{"formula": "V2Sb", "sg": "Pnma", "case": "Sb and V on each other's sites, charge: 0", "xc": "ML-DFT-r2SCAN", "energy to exchange two nearby atoms [eV]": 3.2}
{"formula": "VCr3", "sg": "Fm-3m", "case": "V and Cr on each other's sites, charge: 0", "xc": "ML-DFT-r2SCAN", "energy to exchange two nearby atoms [eV]": 0.0}
{"formula": "Sn2SeS", "sg": "R3m", "case": "S and Se on each other's sites, charge: 0", "xc": "ML-r2SCAN+rVV10", "energy to exchange two nearby atoms [eV]": -0.1}
{"formula": "LaAgSn", "sg": "P63mc", "case": "Ag and Sn on each other's sites, charge: 0", "xc": "ML-DFT-r2SCAN", "energy to exchange two nearby atoms [eV]": 1.5}
{"formula": "Li6Zr6NCl18", "sg": "P1", "case": "Li and Zr on each other's sites, charge: 0", "xc": "ML-DFT-r2SCAN", "energy to exchange two nearby atoms [eV]": 2.1}
{"formula": "LaMn3Al8V3InO24", "sg": "P2_1/m", "case": "Al and Mn on each other's sites, charge: 0", "xc": "ML-r2SCAN+U", "energy to exchange two nearby atoms [eV]": 0.5}
{"formula": "La2In2Ni7Pt4Rh2", "sg": "P-6", "case": "In and Ni on each other's sites, charge: 0", "xc": "ML-DFT-r2SCAN", "energy to exchange two nearby atoms [eV]": 0.6}
{"formula": "ZrPd5Ga2", "sg": "Immm", "case": "Ga and Pd on each other's sites, charge: 0", "xc": "ML-DFT-r2SCAN", "energy to exchange two nearby atoms [eV]": 1.0}
{"formula": "CoZrSbO6", "sg": "P4_2nm", "case": "Sb and Co on each other's sites, charge: 0", "xc": "ML-r2SCAN+U", "energy to exchange two nearby atoms [eV]": 0.7}
{"formula": "In2SbIrPd4", "sg": "P4/nmm", "case": "Sb and Pd on each other's sites, charge: 0", "xc": "ML-DFT-r2SCAN", "energy to exchange two nearby atoms [eV]": 1.6}
{"formula": "RhPd3As2", "sg": "Ibam", "case": "As and Rh on each other's sites, charge: 0", "xc": "ML-DFT-r2SCAN", "energy to exchange two nearby atoms [eV]": 2.4}
{"formula": "Sc2Fe3Sn", "sg": "P6_3/mmc", "case": "Fe and Sn on each other's sites, charge: 0", "xc": "ML-DFT-r2SCAN", "energy to exchange two nearby atoms [eV]": 1.3}
{"formula": "ordered Hf0.5Zr0.5MgHgTe4", "sg": "P-1", "case": "Mg and Hf on each other's sites, charge: 0", "xc": "ML-DFT-r2SCAN", "energy to exchange two nearby atoms [eV]": 0.4}
{"formula": "HoFeGa2", "sg": "Pnma", "case": "Ga and Fe on each other's sites, charge: 0", "xc": "ML-DFT-r2SCAN", "energy to exchange two nearby atoms [eV]": 0.8}
{"formula": "Hf3Cu4Si4", "sg": "Immm", "case": "Cu and Si on each other's sites, charge: 0", "xc": "ML-DFT-r2SCAN", "energy to exchange two nearby atoms [eV]": 1.2}
{"formula": "NiGa", "sg": "P4/mmm", "case": "Ni and Ga on each other's sites, charge: 0", "xc": "ML-DFT-r2SCAN", "energy to exchange two nearby atoms [eV]": 1.6}
{"formula": "Pd3InAs3", "sg": "Pca2_1", "case": "Pd and As on each other's sites, charge: 0", "xc": "ML-DFT-r2SCAN", "energy to exchange two nearby atoms [eV]": 1.5}
{"formula": "Ir3GaAl2", "sg": "P4/mmm", "case": "Al and Ga on each other's sites, charge: 0", "xc": "ML-DFT-r2SCAN", "energy to exchange two nearby atoms [eV]": 0.0}
{"formula": "MgCaO2", "sg": "Pmc2_1", "case": "Mg and Ca on each other's sites, charge: 0", "xc": "ML-DFT-r2SCAN", "energy to exchange two nearby atoms [eV]": 0.7}
{"formula": "CaTe6IrPt5", "sg": "C2/m", "case": "Ca and Pt on each other's sites, charge: 0", "xc": "ML-DFT-r2SCAN", "energy to exchange two nearby atoms [eV]": 1.8}
{"formula": "NiZr", "sg": "P6/mmm", "case": "Zr and Ni on each other's sites, charge: 0", "xc": "ML-DFT-r2SCAN", "energy to exchange two nearby atoms [eV]": 2.4}
{"formula": "Ag3AsO4", "sg": "Pmn2_1", "case": "Ag and As on each other's sites, charge: 0", "xc": "ML-DFT-r2SCAN", "energy to exchange two nearby atoms [eV]": 4.6}
{"formula": "Sr6Zn2Al", "sg": "Immm", "case": "Zn and Sr on each other's sites, charge: 0", "xc": "ML-DFT-r2SCAN", "energy to exchange two nearby atoms [eV]": 1.7}
{"formula": "TiCo", "sg": "P4/nmm", "case": "Co and Ti on each other's sites, charge: 0", "xc": "ML-DFT-r2SCAN", "energy to exchange two nearby atoms [eV]": 2.2}